ZnNi2SO6 (R3) by ML-r2SCAN+U and HSE06 -> birefringence 0.020
Au$_2$Pd$_3$ZnAs$_4$ (Cmc2$_1$) by ML-DFT-r2SCAN -> reflectance (650 nm) 60.4 %
Li$_7$VN$_4$ (P$\bar{4}$3m), at a temperature of 300 K by ML-DFT-r2SCAN -> lattice thermal diffusivity 1.95 mm²/s
MnRh$_5$Ga$_2$ (P2$_1$2$_1$2$_1$) by ML-DFT-r2SCAN -> largest atomic moment 3.70 μB
CsHgPF$_6$ (Cm) by ML-r2SCAN + SOC -> conduction spin splitting 2.5 meV
N2TiMoO8 (I-4) by ML-r2SCAN + SOC -> valence spin splitting 0.05 meV
Cs$_2$Ga$_9$GeSe$_{12}$O$_4$ (P$\bar{1}$), at a temperature of 300 K by ML-r2SCAN+rVV10 -> lattice thermal conductivity in 100 nm grains 0.61 W/(m K)
Ca$_2$CuPt$_4$Sb$_3$ (P$\bar{4}$m2) by ML-DFT-r2SCAN -> states at Fermi level 0.404 per eV per atom
ScHfAu$_4$ (P4/mmm) by ML-DFT-r2SCAN -> reflectance (550 nm) 49.3 %
CsNa$_7$O$_{12}$ (P$\bar{3}$) by ML-DFT-r2SCAN -> predicted least direct gap slope with log volume -0.47 eV
R-3m RbYS2(0001) on P63/mmc Li3As(0001) by ML-r2SCAN+rVV10 with HSE06 band edges -> conduction offset (film less substrate) 0.77 eV
AuInS$_2$ (R$\bar{3}$m) by ML-DFT-r2SCAN -> vibrational free energy (50 K) 32.8 meV/atom
ThCo$_6$Si$_4$ (P$\bar{6}$m2) by ML-DFT-r2SCAN -> resistivity times mean free path 28.2 ×10⁻¹⁶ Ω m²
titanium aluminide (101) on top of vanadium monoboride (111) by ML-r2SCAN+rVV10 -> spacing 1.75 Å
Tl$_3$Se$_4$ (C2/m) by ML-DFT-r2SCAN -> elastic constant (C66) 10.2 GPa
Ba$_5$Si$_2$As$_6$ (Pbam) by ML-DFT-HSE06 -> predicted least direct gap 0.59 eV